## Bi3V12Sb [#47]
ML-DFT (r2SCAN) results
predicted band gap: 0.00 eV

## glassy silicon yttrium aluminum oxide (Si0.88Y0.1Al0.02O1.94)
ML-hybrid DFT (HSE06) results
remark: a learned potential made the glass
predicted electronic gap counting tail states: 6.13 eV

## interface between Mg and AlGaN2(0001)
ML-DFT (r2SCAN) results
interfacial energy: -0.12 J/m^2

## beryllium telluride (BeTe) [#186], (21-30) surface
ML-DFT (r2SCAN) results
specific surface energy: 0.40 J/m^2